Values estimated by a neural network (not calculations).

Al2FeGaO4 [P-3m1] by ML-HSE -> predicted bandgap 0.00 eV
amorphous W58Te19Se23 by ML-r2SCAN+rVV10 (remark: a learned potential made the glass) -> density ρ 11.53 g/cm3